# A fitted model's guesses (not calculations)

Formula & Space group & System & Method & Remark & Result \\
\hline
hexagonal La$_{7}$Pt$_{3}$ & P6$_{3}$mc, no. 186 & (21$\bar{3}$0) surface plane & an ML model of the study of adsorption in HSE06+D4 (starting from r2SCAN's structures) & - & ΔE$_{ads}$(CO) at the HSE06-D4 level -3.02 eV \\
orthorhombic CsPt$_{9}$ZrGeAs$_{2}$ & Amm2, no. 38 & - & ML-r²SCAN & - & intraband plasma energy at the r2SCAN level 3.11 eV \\
cubic Ti$_{2}$FeAl & F$\bar{4}$3m, no. 216 & - & ML-r²SCAN & - & ω$_{p}$ 3.02 eV \\
monoclinic Tb$_{4}$Ti$_{3}$O$_{12}$ & C2, no. 5 & - & ML-r²SCAN & - & optical permittivity ε$_{opt}$ 4.82 \\
Sn(100)–1L MoSi$_{2}$N$_{4}$ interface & - & - & ML-r2SCAN+rVV10 & - & ideal work of separation (unrelaxed) 0.32 J m⁻² \\
Al$_{2}$O$_{3}$ with a HfMg metal gate, interfacial oxygen 4.5 nm⁻² & - & - & ML-r²SCAN & a learned potential made the glass; this method failed a lab check & effective metal work function 3.36 eV \\
NaHoTe2 & R-3m & (10-11) surface, from the bulk band edges & ML-HSE & 4f levels left out & E$_{vac}$ − E$_{VBM}$ 5.01 eV \\
CaTe(100)/LaYO$_{3}$(110) & - & - & ML-r2SCAN+rVV10 with HSE06 band edges & - & valence band lineup (CaTe measured from LaYO$_{3}$) 2.33 eV \\
cubic magnesium selenide (MgSe) & F$\bar{4}$3m, no. 216 & - & ML-r²SCAN & - & electronic contribution to the dielectric constant from r2SCAN 4.20 \\
As(0001)–1L BiOBr interface & - & - & ML-r2SCAN+rVV10 with HSE06 band edges & this method failed a lab check & electron Schottky barrier -0.14 eV \\
tetragonal Hf$_{2}$GeSiO$_{8}$ & I$\bar{4}$, no. 82 & point defect Cu$_\text{i}$ & an ML model of the study of a defect (r2SCAN, against HSE06's band edges) & further charges may be stable & formation energy of the defect with the Fermi level at mid-gap, under growth conditions that favour it 4.36 eV \\
tetragonal Gd$_{6}$Hf$_{6}$Zr$_{2}$Tl$_{3}$Ag$_{3}$O$_{5}$ & P4/mmm, no. 123 & - & ML-r²SCAN & - & formation energy -1.33 eV atom⁻¹ \\
orthorhombic Cu$_{5}$ScS$_{4}$ & Immm, no. 71 & temperature: 300 & ML-r2SCAN+rVV10 & - & directionally averaged lattice thermal conductivity κ$_{l}$ at 300 K for a monoisotopic composition (Peierls–Boltzmann equation, r2SCAN) 1.13 W m⁻¹ K⁻¹ \\
amorphous As$_{24}$S$_{44}$Se$_{32}$ & - & - & ML-r2SCAN+D3 & a learned potential made the glass & estimated bandgap energy with band tails omitted 1.88 eV \\
La(111) on PtSi(210) & - & - & ML-r2SCAN+rVV10 & this method failed a lab check & ideal work of separation 3.19 J m⁻² \\
Nd2CoC & Immm & neutral Co vacancy, Co-rich & ML-r²SCAN & - & E$_{form}$ 1.51 eV \\
Pd(111)–1L TiS$_{3}$ interface & - & - & ML-r2SCAN+rVV10 & - & ideal work of separation (unrelaxed) 1.71 J m⁻² \\
monoclinic H$_{8}$C$_{13}$N$_{8}$ & Cc, no. 9 & point defect P$_\text{C}$ & ML-DD-RSH-CAM & further charges may be stable & ε(0/-) − E$_{v}$ 4.02 eV \\
TiMo6S8 & R-3 & - & ML-r²SCAN & - & ω$_{p}$ 1.41 eV \\
triclinic C$_{7}$H$_{5}$S$_{3}$O$_{2}$ & P$\bar{1}$, no. 2 & - & ML-r2SCAN+rVV10 & - & shear modulus 6.4 GPa \\
triclinic Mg$_{5}$Mn$_{3}$V$_{2}$WO$_{13}$ & P$\bar{1}$, no. 2 & - & ML-r2SCAN+U+rVV10 & - & formation energy -2.55 eV atom⁻¹ \\
monoclinic Rb$_{2}$(O$_{2}$)Br & C2/m, no. 12 & - & ML-r²SCAN & - & formation energy -1.38 eV atom⁻¹ \\
ZrO$_{2}$ with a Hf$_{3}$Ni metal gate & - & - & ML-r²SCAN & a learned potential made the glass; this method failed a lab check & effective metal work function 3.68 eV \\
GaAs0.75Sb0.25/In0.5625Al0.25Ga0.1875As0.8125P0.1875 on InP(001) & - & - & ML-HSE06 + spin-orbit coupling & this method failed a lab check & valence band lineup (GaAs$_{0.75}$Sb$_{0.25}$ measured from In$_{0.5625}$Al$_{0.25}$Ga$_{0.1875}$As$_{0.8125}$P$_{0.1875}$) 0.50 eV \\
triclinic SrAl$_{4}$Ga$_{4}$Si$_{2}$O$_{17}$ & P$\bar{1}$, no. 2 & gallium–silicon anti-site defect pair, charge: 0 & ML-r²SCAN & - & defect formation energy E$_{form}$ of a closely spaced antisite pair 1.07 eV \\
Co/AlGaAs$_{2}$(001) stack & - & - & ML-r²SCAN & - & interfacial energy 1.97 J m⁻² \\
monoclinic C$_{11}$H$_{4}$O$_{3}$S$_{2}$ & P2$_{1}$, no. 4 & - & ML-G0W0 with spin-orbit coupling & - & estimated energy gap 3.20 eV \\
amorphous 86.4SiO$_{2}$–13.6La$_{2}$O$_{3}$ (mol%) & - & - & ML-r2SCAN+rVV10 & a learned potential made the glass & ΔE$_{form}$ -3.17 eV atom⁻¹ \\
monoclinic RhAg$_{2}$Ga$_{8}$ & C2/m, no. 12 & (101) surface plane & ML-r²SCAN & - & workfunction 4.30 eV \\
junction between Mg$_{0.1875}$Zn$_{0.8125}$O and Mg$_{0.0625}$Zn$_{0.9375}$O on In$_{0.25}$Ga$_{0.75}$N(0001) & - & - & ML-HSE06 + spin-orbit coupling & this method failed a lab check & conduction band lineup (Mg$_{0.0625}$Zn$_{0.9375}$O measured from Mg$_{0.1875}$Zn$_{0.8125}$O) -0.18 eV \\
tetragonal germanium(IV) sulfide (GeS$_{2}$) & P4$_{2}$/nmc, no. 137 & point defect Al$_\text{Ge}$ & ML-r2SCAN+rVV10 with HSE06 band edges & further charges may be stable & ε(0/-) − E$_{v}$ 0.71 eV \\
rhombohedral NaTi$_{8}$O$_{13}$ & R$\bar{3}$, no. 148 & - & ML-r²SCAN & - & ω$_{p}$ 0.81 eV \\